ML-r²SCAN gives BiNi on amorphous Al2O3 with 4.5 O/nm² between them (remark: a learned potential made the glass; this method failed a lab check) a gate electrode EWF of 5.02 eV.